ML-DFT (PBEsol) predicts that Fe2NbGa [P21/c] has an electron-phonon resistivity at 300 K of 117 μΩ-cm.

ML-r2SCAN+rVV10 with HSE06 band edges gives monolayer TiS3 on NiSi2(111) (remark: this method failed a lab check) an n-type SBH of 0.21 eV.